1. Mo-terminated Mo3Si(001) covered by NiAl(110): ML-r2SCAN+rVV10 (remark: this method failed a lab check) equilibrium contact angle 46 deg
2. LaScO3(001) covered by RuAl(110): ML-r2SCAN+rVV10 (remark: this method failed a lab check) equilibrium contact angle 113 deg
3. Hf(0001) on Si3N4(0001) (α-silicon nitride structure): ML-r2SCAN+rVV10 (remark: this method failed a lab check) equilibrium contact angle 50 deg
4. Sn-terminated Ti2SnC(0001) covered by Ti(0001): ML-r2SCAN+rVV10 (remark: this method failed a lab check) equilibrium contact angle 59 deg
5. Pb(001) on LiCl(110) (rock salt structure): ML-r2SCAN+rVV10 (remark: this method failed a lab check) equilibrium contact angle 116 deg
6. In(101) on Ga2O3(010) (β-gallia structure): ML-r2SCAN+rVV10 (remark: this method failed a lab check) equilibrium contact angle 2 deg
7. Re(0001) on HfGeO4(112) (scheelite structure): ML-r2SCAN+rVV10 (remark: this method failed a lab check) equilibrium contact angle 109 deg
8. NbSi2(0001) covered by Ta(110): ML-r2SCAN+rVV10 (remark: this method failed a lab check) equilibrium contact angle 43 deg
9. NaF(001) covered by Os(0001): ML-r2SCAN+rVV10 (remark: this method failed a lab check) equilibrium contact angle 153 deg
10. Ce(001) on YF3(010) (β-YF3 structure): ML-r2SCAN+rVV10 (remark: this method failed a lab check) equilibrium contact angle 122 deg
11. Ir(001) on Nb-ended NbB2(0001) (aluminium diboride structure): ML-r2SCAN+rVV10 (remark: this method failed a lab check) equilibrium contact angle 21 deg
12. C54-type TiSi2(010) covered by CuZn(110): ML-r2SCAN+rVV10 (remark: this method failed a lab check) equilibrium contact angle 47 deg
13. Ir(001) on In2O3(0001) (corundum structure): ML-r2SCAN+rVV10 (remark: this method failed a lab check) equilibrium contact angle 123 deg
14. Hf-terminated SrHfO3(010) covered by Os(0001): ML-r2SCAN+rVV10 (remark: this method failed a lab check) equilibrium contact angle 125 deg
15. MgWO4(−111) covered by CuAu(101): ML-r2SCAN+rVV10 (remark: this method failed a lab check) equilibrium contact angle 123 deg
16. rutile-type GeO2(100) covered by Pb(001): ML-r2SCAN+rVV10 (remark: this method failed a lab check) equilibrium contact angle 94 deg
17. Ti-terminated Ti2SC(0001) covered by Fe(110): ML-r2SCAN+rVV10 (remark: this method failed a lab check) equilibrium contact angle 55 deg
18. baddeleyite-type HfO2(111) covered by Zn(0001): ML-r2SCAN+rVV10 (remark: this method failed a lab check) equilibrium contact angle 88 deg
19. Ta-terminated Ta2B(001) covered by Cd(0001): ML-r2SCAN+rVV10 (remark: this method failed a lab check) equilibrium contact angle 0 deg
20. TiSi(110) covered by Pd(111): ML-r2SCAN+rVV10 (remark: this method failed a lab check) equilibrium contact angle 3 deg
21. YAlO3(010) covered by Pt(001): ML-r2SCAN+rVV10 (remark: this method failed a lab check) equilibrium contact angle 102 deg
22. baddeleyite-type ZrO2(001) covered by Al(111): ML-r2SCAN+rVV10 (remark: this method failed a lab check) equilibrium contact angle 74 deg
23. Ca-terminated CaZrO3(010) covered by Cu(001): ML-r2SCAN+rVV10 (remark: this method failed a lab check) equilibrium contact angle 118 deg
24. CaMoO4(001) covered by Ag(001): ML-r2SCAN+rVV10 (remark: this method failed a lab check) equilibrium contact angle 127 deg
25. SnO2-terminated BaSnO3(001) covered by Nb(110): ML-r2SCAN+rVV10 (remark: this method failed a lab check) equilibrium contact angle 74 deg
26. Ta2C(0001) covered by Ga(010): ML-r2SCAN+rVV10 (remark: this method failed a lab check) equilibrium contact angle 0 deg
27. Y-terminated YB2(11−21) covered by Pd(001): ML-r2SCAN+rVV10 (remark: this method failed a lab check) equilibrium contact angle 25 deg
28. TiO2-terminated BaTiO3(001) covered by Ni(111): ML-r2SCAN+rVV10 (remark: this method failed a lab check) equilibrium contact angle 107 deg
29. K(110) on YF3(010) (β-YF3 structure): ML-r2SCAN+rVV10 (remark: this method failed a lab check) equilibrium contact angle 33 deg
30. Ru(0001) on Y2O3(110) (bixbyite structure): ML-r2SCAN+rVV10 (remark: this method failed a lab check) equilibrium contact angle 124 deg
31. B-terminated HfB2(0001) covered by Rh(111): ML-r2SCAN+rVV10 (remark: this method failed a lab check) equilibrium contact angle 14 deg
32. NbC(001) covered by V(110): ML-r2SCAN+rVV10 (remark: this method failed a lab check) equilibrium contact angle 66 deg